According to ML-r²SCAN, tetragonal NbAuGa2 intermetallic [P4/mmm, #123] has a shear modulus of 58 GPa. At the ML-r²SCAN with HSE06's shift level, a-Se-Ge-As (36 at.% Ge and 14 at.% As, balance Se) (remark: a learned potential made the glass; this method failed a lab check) shows an estimated Tauc gap of 1.1 eV. At the ML-r²SCAN with HSE06 band edges level, a substitutional tin impurity at the iodine site (Sn(I)) in monoclinic Ti2Ag3S3I3Cl10 [Pc, #7] (in the growth limit that most favours this defect) (remark: further charges may be stable) shows a formation energy with Fermi level in mid gap of 1.9 eV. At the ML-HSE level, CaZnB5AsO11 [P-1] shows an electronic permittivity of 2.8. At the ML-r²SCAN+rVV10 with HSE06 band edges level, cubic LaSn3(110) deposited on tetragonal ScVO4(110) (remark: this method failed a lab check) shows an electron barrier of 0.3 eV. At the ML-r²SCAN+rVV10 level, monoclinic Rb4YBi(IO3)10 [C2, #5] shows a mean electron effective mass of 3 m_e. At the ML-r²SCAN level, rhombohedral SrLi12GeO12 [R-3m, #166] shows a mean lattice thermal conductivity with one isotope of each element at 300 K by the Boltzmann equation in r2SCAN of 4 W/(m K). According to ML-HSE, a-Ge-S-Se-Ga (30 at.% S, 15 at.% Se and 6 at.% Ga, balance Ge) (remark: a learned potential made the glass) has an estimated gap without tail states of 1.8 eV. At the ML-r²SCAN with HSE06's shift level, amorphous titanium hafnium lanthanum oxide (Hf/(Ti+Hf+La) = 0.29, La/(Ti+Hf+La) = 0.23) (remark: a learned potential made the glass; this method failed a lab check) shows an estimated Tauc gap of 4.3 eV. According to an ML model of the study of adsorption in HSE06+D4 (starting from r²SCAN's structures), the (0001) facet of rhombohedral Ga3Co3Ge2Ir3Pd3 [R-3m, #166] has an adsorption energy of H by HSE06+D4 of -0.3 eV. According to ML-r²SCAN with HSE06 band edges, N on O's site in SrY2O4 [Cmcm] (remark: further charges may be stable) has a transition level above valence band (0/-1) of 2.1 eV. According to ML-r²SCAN+rVV10, a-Te-Se-In (22 at.% Se and 3 at.% In, balance Te) (remark: a learned potential made the glass) has a density of 5.5 g/cm³. At the ML-r²SCAN+rVV10 level, cubic PbSe(100) on orthorhombic CaSO4(010) (remark: this method failed a lab check) shows a work of separation of 0.3 J/m². According to ML-r²SCAN+rVV10 with HSE06 band edges, hexagonal NbSe2(0001) deposited on antifluorite Be2C(111) (remark: this method failed a lab check) has an electron barrier of 1.7 eV. At the ML-r²SCAN+rVV10 with HSE06 band edges level, α-Co2Si(001) deposited on rhombohedral NaHoS2(10-14) (remark: this method failed a lab check; 4f levels left out) shows an electron barrier of 1.0 eV. According to ML-r²SCAN, NaLuMgMoO6 [P21] has an estimated band gap of 3.0 eV. At the ML-r²SCAN level, triclinic RbSbAsPO8 [P-1, #2] shows a formation energy of -1.9 eV/atom. At the ML-r²SCAN level, P-doped Ti at 600 K shows a free energy of segregation to grain boundaries of -0.7 eV. According to ML-r²SCAN, the (100) surface of LaNi6Ge6 [Amm2] has a work function of 4.1 eV. According to ML-r²SCAN, tetragonal barium mercury oxide (BaHg2O2) [I4_1/amd, #141] has an electronic permittivity of 5.5. According to ML-r²SCAN, monoclinic Zr4Si3Sn [Pm, #6] has a plasma frequency of 2.5 eV. At the ML-r²SCAN level, orthorhombic Eu2Si2O7 [Fdd2, #43] shows a bulk modulus of 124 GPa. At the ML-r²SCAN level, MgBZn6 [Amm2] shows an estimated band gap of 0.0 eV. According to ML-r²SCAN with HSE06 band edges, Si(110) contacted by Mo2B, with Y segregated at the interface (remark: this method failed a lab check) has an electron barrier of 0.3 eV.